These calculated values have been blurred a little, so none is exact

{"formula": "monoclinic hafnium dioxide", "sg": "P2_1/c", "case": "nearest-neighbor S_O–Sc_Hf pair", "xc": "approximate DFT-HSE06", "remark": "a level of S_O–Sc_Hf may be missing", "E_bind for (S_O–Sc_Hf)³⁺ formed from S_O⁴⁺ + Sc_Hf¹⁻ (positive means attraction) [eV]": 1.21}
{"formula": "4H-silicon carbide", "sg": "P6_3mc", "case": "nearest-neighbor S_C–O_i pair", "xc": "approximate DFT-HSE06", "remark": "S_C–O_i(+2) is lower with its parts further apart", "E_bind for (S_C–O_i)²⁺ formed from S_C²⁺ + O_i⁰ (positive means attraction) [eV]": 0.29}
{"formula": "diamond cubic silicon", "sg": "Fd-3m", "case": "nearest-neighbor Au_Si–C_Si pair", "xc": "approximate DFT-HSE06", "E_bind for neutral defects (positive means attraction) [eV]": 0.03}
{"formula": "HfZrO4 (HZO)", "sg": "Pc", "case": "nearest-neighbor Sc_Hf–H_i pair, chemically ordered alloy", "xc": "approximate DFT-HSE06", "E_bind for neutral defects (positive means attraction) [eV]": 5.24}
{"formula": "beta-gallia", "case": "nearest-neighbor Zn_Ga–H_i pair", "xc": "approximate DFT-HSE06", "E_bind for E_F = E_v + E_g/2 (positive means attraction) [eV]": 0.59}